Estimates, from a fitted model

# ML-estimated Knoop hardness [GPa]; ML-estimated room-temperature thermal conductivity [W/(m K)]; ML-estimated Young's modulus E [gigapascals]; ML-estimated bulk modulus [GPa]
FNbTiZnHf 6.0, 13.2, 179, 132
orthorhombic Rh₀.₉₇₈Ru₀.₀₂₆Pt₀.₀₀₆Ni₀.₀₀₅₉Fe₀.₀₀₀₁As (Pnma, no. 62) 7.1, 6.5, 179, 169
Ti4AlC3 7.1, 33.7, 326, 176
TbRb₉Te₆ 0.54, 0.69, 17.6, 15.4
Pd0.65Fe0.35 2.46, 69, 169, 179
Y₁.₃₆Sc₀.₆₄O₃ 9.5, 8.5, 191, 156
La₀.₇Ho₂.₃NbO₇ 8.5, 0.89, 194, 138
NiRhCr 2.28, 29.3, 251, 199